Machine-learning estimates, not calculations

cubic TbZn(111) with a cubic Ta(110) overlayer; surrogate r2SCAN+rVV10; ideal work of separation 3.16 J m⁻²
rhombohedral MoB2(10-11) with a tetragonal TiH2(101) overlayer; surrogate r2SCAN+rVV10; ideal work of separation 3.42 J m⁻²